# Output of a DFT surrogate for materials that may not exist

Calculations on ML Bi2Se3 on a Ta(110) electrode with ML-r²SCAN+rVV10 with HSE06 band edges (remark: this method failed a lab check) yield an electron barrier of -0.37 eV. Calculations on ML PtSe2 on a TiN(110) electrode with ML-r²SCAN+rVV10 with HSE06 band edges (remark: this method failed a lab check) yield an electron barrier of 0.80 eV. With ML-r²SCAN+rVV10 with HSE06 band edges, we obtain for ML BiOI on an In(101) electrode (remark: this method failed a lab check) an electron barrier of -0.44 eV. Calculations on ML SnS2 on a WSi2(110) electrode with ML-r²SCAN+rVV10 with HSE06 band edges (remark: this method failed a lab check) yield an electron barrier of 0.37 eV. Calculations on ML α-In2Se3 (octahedral In down) on a ZrN(100) electrode with ML-r²SCAN+rVV10 with HSE06 band edges (remark: this method failed a lab check) yield an electron barrier of -0.46 eV. Calculations on ML BiOBr on an As(0001) electrode with ML-r²SCAN+rVV10 with HSE06 band edges (remark: this method failed a lab check) yield an electron barrier of -0.14 eV. Calculations on monolayer GaSe on Hf(0001) with ML-r²SCAN+rVV10 with HSE06 band edges (remark: this method failed a lab check) yield an electron barrier of 1.60 eV. With ML-r²SCAN+rVV10 with HSE06 band edges, we obtain for ML WSe2 on a NbS2 electrode (remark: this method failed a lab check) an electron barrier of 1.92 eV. With ML-r²SCAN+rVV10 with HSE06 band edges, we obtain for ML TiS3 on a Cu(100) electrode (remark: this method failed a lab check) an electron barrier of 0.20 eV. Calculations on ML PtSe2 on a NiSi2(110) electrode with ML-r²SCAN+rVV10 with HSE06 band edges (remark: this method failed a lab check) yield an electron barrier of 0.82 eV. With ML-r²SCAN+rVV10 with HSE06 band edges, we obtain for ML SnS2 on a Cu3Au(111) electrode (remark: this method failed a lab check) an electron barrier of 0.18 eV. Calculations on ML BiOI on a Ti3C2Cl2 electrode with ML-r²SCAN+rVV10 with HSE06 band edges (remark: this method failed a lab check) yield an electron barrier of -0.11 eV. With ML-r²SCAN+rVV10 with HSE06 band edges, we obtain for monolayer GaTe on Zr(0001) (remark: this method failed a lab check) an electron barrier of 0.78 eV. With ML-r²SCAN+rVV10 with HSE06 band edges, we obtain for ML PbI2 on a Sn(100) electrode (remark: this method failed a lab check) an electron barrier of -0.06 eV. With ML-r²SCAN+rVV10 with HSE06 band edges, we obtain for ML phosphorene on a Fe(110) electrode (remark: this method failed a lab check) an electron barrier of 0.60 eV. With ML-r²SCAN+rVV10 with HSE06 band edges, we obtain for ML GeS on a Ta2Se electrode (remark: this method failed a lab check) an electron barrier of 0.81 eV. Calculations on ML SnO on an As(0001) electrode with ML-r²SCAN+rVV10 with HSE06 band edges (remark: this method failed a lab check) yield an electron barrier of 2.04 eV. With ML-r²SCAN+rVV10 with HSE06 band edges, we obtain for ML HfS2 on a PtTe2 electrode (remark: this method failed a lab check) an electron barrier of 0.25 eV. Calculations on ML SnO on a Cr(100) electrode with ML-r²SCAN+rVV10 with HSE06 band edges (remark: this method failed a lab check) yield an electron barrier of 1.98 eV. Calculations on monolayer α-In2Se3 (octahedral In down) on Ga(010) with ML-r²SCAN+rVV10 with HSE06 band edges (remark: this method failed a lab check) yield an electron barrier of -0.27 eV. Calculations on ML MoS2 on a ZrTe2 electrode with ML-r²SCAN+rVV10 with HSE06 band edges (remark: this method failed a lab check) yield an electron barrier of 0.82 eV. Calculations on ML MoSi2N4 on a VN(100) electrode with ML-r²SCAN+rVV10 with HSE06 band edges (remark: this method failed a lab check) yield an electron barrier of 0.17 eV. Calculations on ML InSe on a Sb(0001) electrode with ML-r²SCAN+rVV10 with HSE06 band edges (remark: this method failed a lab check) yield an electron barrier of 0.39 eV. With ML-r²SCAN+rVV10 with HSE06 band edges, we obtain for monolayer phosphorene on Co(0001) (remark: this method failed a lab check) an electron barrier of 0.57 eV.